Surrogate-model predictions

Ti2InN(0001) with a β-W(111) overlayer by ML-r²SCAN+rVV10 → work of separation (WoS) 5.13 J/m2
BaSnO3(110) with a fcc Co(110) overlayer by ML-r²SCAN+rVV10 (remark: this method failed a lab check: work of separation) → work of separation (WoS) 2.1 J/m2
P4/mmm MnIr(110) on P63/mmc Zr(10-11) by ML-r²SCAN+rVV10 → work of separation (WoS) 4.46 J/m2
LaSn3(100) with a Pt(100) overlayer by ML-r²SCAN+rVV10 → work of separation (WoS) 3.8 J/m2
InSe(0001) (P-6m2) with a NdS(100) overlayer by ML-r²SCAN+rVV10 (remark: this method failed a lab check: work of separation) → work of separation (WoS) 0.58 J/m2
P-62m TaN(10-10) on P-3m1 Nd2O2Se(0001) by ML-r²SCAN+rVV10 (remark: this method failed a lab check: work of separation) → work of separation (WoS) 2.18 J/m2
TiSi2(021) (Cmcm) with a Co2FeSi(110) overlayer by ML-r²SCAN+rVV10 → work of separation (WoS) 3.6 J/m2
BaF2(110) with an Ag(100) overlayer by ML-r²SCAN+rVV10 (remark: this method failed a lab check: work of separation) → work of separation (WoS) 0.35 J/m2
Au(001) on NiGe(111) (MnP structure) by ML-r²SCAN+rVV10 (remark: this method has passed no lab check, and failed one on pairs that react) → interfacial cleavage energy 2.35 J/m2
Si(100) with a Co2Al9(001) overlayer by ML-r²SCAN+rVV10 (remark: this method failed a lab check: work of separation) → work of separation (WoS) 2.77 J/m2
Ga2AsP(001) [zincblende (100)] with a Sc2C(0001) overlayer by ML-r²SCAN+rVV10 (remark: this method failed a lab check: work of separation) → work of separation (WoS) 2.56 J/m2
I4/mmm Ba2PbO4(001) on Fm-3m CsH(100) by ML-r²SCAN+rVV10 → work of separation (WoS) 0.77 J/m2
VIr3(110) with a Hf5Si3(10-10) overlayer by ML-r²SCAN+rVV10 → work of separation (WoS) 5.77 J/m2
P6/mmm BaAg5(11-21) on R3m NiS(10-11) by ML-r²SCAN+rVV10 → work of separation (WoS) 1.51 J/m2
MgPdF6(0001) with a TlAgTe(001) overlayer by ML-r²SCAN+rVV10 → work of separation (WoS) 1.13 J/m2
PbSb2O6(11-20) with a TaTe2(20-1) overlayer by ML-r²SCAN+rVV10 (remark: this method failed a lab check: work of separation) → work of separation (WoS) 0.32 J/m2
LiI(100) with a hexagonal CdSe(10-10) overlayer by ML-r²SCAN+rVV10 → work of separation (WoS) 0.32 J/m2
GeAsSe(001) with a WN(10-10) overlayer by ML-r²SCAN+rVV10 (remark: this method failed a lab check: work of separation) → work of separation (WoS) 0.4 J/m2
Cu2GeTe3(010) with a Pt2Si3(0001) overlayer by ML-r²SCAN+rVV10 → work of separation (WoS) 1.07 J/m2
hexagonal MoTe2(0001) with an InTe(100) overlayer by ML-r²SCAN+rVV10 (remark: this method failed a lab check: work of separation) → work of separation (WoS) 0.34 J/m2
La2O2Se(0001) with a KI(100) overlayer by ML-r²SCAN+rVV10 → work of separation (WoS) 0.28 J/m2
LuTaO4(11-1) with a Pd2Ge(10-10) overlayer by ML-r²SCAN+rVV10 (remark: this method failed a lab check: work of separation) → work of separation (WoS) 0.82 J/m2
Pm-3n Nb3Te(111) on P-3m1 SrMg2N2(0001) by ML-r²SCAN+rVV10 (remark: this method failed a lab check: work of separation) → work of separation (WoS) 2.5 J/m2
LaSeF(0001) with a tetragonal BaTiO3(110) overlayer by ML-r²SCAN+rVV10 → work of separation (WoS) 1.07 J/m2